{"formula": "In0.4375Al0.25Ga0.3125P/In0.9375Ga0.0625P on Ge(001)", "xc": "ML-HSE06 with spin–orbit coupling", "predicted second layer's gap [eV]": 1.4}
{"formula": "junction between InGaSb (50% In) and In0.375Al0.625P0.125Sb0.875 grown on InAs(110)", "xc": "ML-HSE06 with spin–orbit coupling", "predicted second layer's gap [eV]": 1.2}